Machine-learning estimates, not calculations

| formula | method | remark | ideal work of separation [J/m2] |
|---|---|---|---|
| Ca₂Ta₂O₇ (100) (Fd3̄m) on a SrO (100) (Fm3̄m) substrate | ML-estimated r2SCAN+rVV10 | - | 1.15 |
| Cmcm NiB(111) on R-3m NaYS2(10-14) | ML-estimated r2SCAN+rVV10 | this method failed a lab check: work of separation | 0.74 |
| MgMoN₂ (101̄0) (P6₃/mmc) on a LiNbO₂ (0001) (P6₃/mmc) substrate | ML-estimated r2SCAN+rVV10 | - | 1.07 |
| YAlO₃ (100) with a Pt (111) overlayer | ML-estimated r2SCAN+rVV10 | this method failed a lab check: a work of adhesion's change between two substrates | 1.41 |
| Pm-3n Nb3Sn(100) on P42/n Nb3Si(100) | ML-estimated r2SCAN+rVV10 | - | 4.76 |
| Bi₂Al₄O₉ (010) (Pbam) on a ZrGeTe₄ (010) (Cmc2₁) substrate | ML-estimated r2SCAN+rVV10 | - | 0.2 |
| Ba₂PCl (101̄4) (R3̄m) on a Mg₂Si (110) (Fm3̄m) substrate | ML-estimated r2SCAN+rVV10 | - | 0.89 |
| ScAlN₂ (100) (Pmc2₁) [wurtzite (11-20)] on a CaPdF₆ (011̄2) (R3̄) substrate | ML-estimated r2SCAN+rVV10 | - | 2.78 |
| P3121 GaAsO4(0001) on R-3c Ga2O3(0001) | ML-estimated r2SCAN+rVV10 | - | 2.41 |
| BaAg₂ (121) (Imma) on a ThGe (100) (Fm3̄m) substrate | ML-estimated r2SCAN+rVV10 | - | 1.38 |
| MnIr (101) (P4/mmm) on a PbI₂ (0001) (P6₃mc) [4H polytype] substrate | ML-estimated r2SCAN+rVV10 | this method failed a lab check: work of separation | 0.62 |
| TlCl (100) (Pm3̄m) on a La₃TaO₇ (100) (Cmcm) substrate | ML-estimated r2SCAN+rVV10 | - | 1.14 |
| HfMo₂ (100) (Fd3̄m) on a CoSi₂ (111) (Fm3̄m) substrate | ML-estimated r2SCAN+rVV10 | - | 4.03 |
| CuS₂ (110) (Pa3̄) on a Mo₂N (100) (I4₁/amd) substrate | ML-estimated r2SCAN+rVV10 | - | 2.84 |
| Zr (101̄0) (P6₃/mmc) on a ScB₁₂ (100) (Fm3̄m) substrate | ML-estimated r2SCAN+rVV10 | - | 5.25 |
| Cu₃Au (111) (Pm3̄m) on a Fe (111) (Im3̄m) substrate | ML-estimated r2SCAN+rVV10 | - | 3.07 |
| Pm-3m PrHg(110) on P63/mmc Ru(10-11) | ML-estimated r2SCAN+rVV10 | - | 3.48 |
| P63/mmc Nb4AlC3(0001) on Im-3m Ta(100) | ML-estimated r2SCAN+rVV10 | - | 4.11 |
| P-3m1 CaZn2As2(10-11) on C2/m Zn2V2O7(111) | ML-estimated r2SCAN+rVV10 | - | 0.94 |
| ZrTe (101̄1) (P6̄m2) on a Nb₃Si₂ (100) (P4/mbm) substrate | ML-estimated r2SCAN+rVV10 | - | 2.93 |
| P42/mnm SnO2(100) on F-43m ThNiSn(110) | ML-estimated r2SCAN+rVV10 | - | 2.73 |
| Pd (111) (Fm3̄m) on an YZn (110) (Pm3̄m) substrate | ML-estimated r2SCAN+rVV10 | - | 4.25 |
| Ti-terminated Ti₂SnC (0001) with a Rh (111) overlayer | ML-estimated r2SCAN+rVV10 | this method has passed no lab check, and failed one on pairs that react | 5.86 |
| BaF₂ (110) with an Au (001) overlayer | ML-estimated r2SCAN+rVV10 | this method failed a lab check: a work of adhesion's change between two substrates | 0.41 |